Surrogate-model predictions for real and hypothetical materials (not calculations):

Formula; Symmetry; Functional; Estimated band gap [eV]
Be4O26PbRa7Ti7; Cm, #8; ML-LDA; 2.28